Approximate values: calculated results with some random noise added.

If approximate r2SCAN+rVV10 is used for P42/mnm IrO2(110) on I4/mmm WSi2(001), the resulting ideal work of separation (W_sep) is 3.4 J/m2.
Note that the approximate r2SCAN+rVV10 separation work for Pd(111) on HfO2(001) (baddeleyite structure) (remark: this method failed a lab check: a work of adhesion's change between two substrates) is 1.39 J/m2.
For tetragonal ZnGeP2 (110) with a cubic LuPd (110) overlayer (remark: this method failed a lab check: work of separation), the ideal work of separation (W_sep) expected from approximate r2SCAN+rVV10 is 2.5 J/m2.
Approximate r2SCAN+rVV10 | Fe(110) on Si3N4(0001) (β-silicon nitride structure) (remark: this method failed its lab check) | separation work | 2.15 J/m2
Note that the approximate r2SCAN+rVV10 ideal work of separation (W_sep) for Fm-3m LaS(100) on P63/mmc Dy(10-10) is 1.1 J/m2.
Question: For rhombohedral Tl2O (0001) with a rhombohedral Al2O3 (0001) overlayer, what is the ideal work of separation (W_sep) in approximate r2SCAN+rVV10? Answer: 0.92 J/m2.
For Pm-3m SrMg(110) on R-3m LiPb(11-20), we find the approximate r2SCAN+rVV10 ideal work of separation (W_sep) to be about 0.69 J/m2.
Modelling cubic InP (100) with a cubic Rh2P (100) overlayer (remark: this method failed a lab check: work of separation) with approximate r2SCAN+rVV10, one finds that the ideal work of separation (W_sep) is 3.3 J/m2.
The short answer is that the approximate r2SCAN+rVV10 separation work for the interface between RuAl (110) and C-terminated W2C (110) is about 4.18 J/m2.
For reference, the approximate r2SCAN+rVV10 ideal work of separation (W_sep) for cubic BAs (110) with a hexagonal Ho (10-11) overlayer (remark: this method failed a lab check: work of separation) is about 3.10 J/m2.
Method: approximate r2SCAN+rVV10; property: ideal work of separation (W_sep); structure: monoclinic LiTa3O8 (010) with a tetragonal HgI2 (001) overlayer; value: about 0.83 J/m2.
Within the approximate r2SCAN+rVV10 approximation, the separation work for Li(110) on TiAl-ended Ti3AlN(111) (antiperovskite structure) takes the value about 1.8 J/m2.
The entry for F-43m AlP(110) on P3121 GeO2(10-10) records the approximate r2SCAN+rVV10 ideal work of separation (W_sep) as 2.6 J/m2.
We consider hexagonal YSi2 (10-10) with an orthorhombic SrRuO3 (010) overlayer, for which the approximate r2SCAN+rVV10 ideal work of separation (W_sep) is about 3.12 J/m2.
Note that the approximate r2SCAN+rVV10 ideal work of separation (W_sep) for orthorhombic Cs2S (100) with a tetragonal CuInS2 (103) overlayer is 1.0 J/m2.
Approximate r2SCAN+rVV10 puts the ideal work of separation (W_sep) for monoclinic Sr2B2O5 (001) with a tetragonal NbGa3 (112) overlayer (remark: this method failed a lab check: work of separation) at 0.3 J/m2.
Approximate r2SCAN+rVV10 ideal work of separation (W_sep) for monoclinic ScTaO4 (110) with a hexagonal Mo2GaC (0001) overlayer (remark: this method failed a lab check: work of separation): 1.61 J/m2.
